Estimates, from a fitted model

# ML-estimated enthalpy of formation [eV per atom]; ML-estimated highest Γ-point phonon frequency [cm⁻¹]; ML-estimated Debye temperature [K]
RbBrO2F2: -1.16 750 184
VH2O2NGaF3: -1.95 2400 393
Ta2Mo2S11: -0.77 520 236
Sc0.92Zr0.08: -0.13 240 333
Na3Si2: -0.10 410 330
Co1.1B1.9O4: -2.30 1200 785
Sn2Cd3O7: -1.67 660 389
Al13Mn4: -0.22 400 525
ZnInRb2Cl6: -1.72 320 179
AsAu: 0.03 220 161
Y2Ge: -0.83 210 314
Sr2Bi2O2Te3: -1.45 490 181
Li8Te9: -0.81 300 188
Co3In4: -0.04 240 303
MgN2: -0.31 1700 573
TmAs2: -1.01 230 274
Ag2PtF4: -1.20 520 158
BrO3 (No. 2): 0.01 960 210
Nd3C4O9F7: -2.88 1600 396
TcPr3Ta4O18: -3.12 950 376
Ru2Hg3Rb12Br24: -1.42 220 115
CBr4O12: -0.08 1300 227
Nb3O8: -2.79 910 424
Zn2(BO3)(OH)·H2O: -1.70 3300 398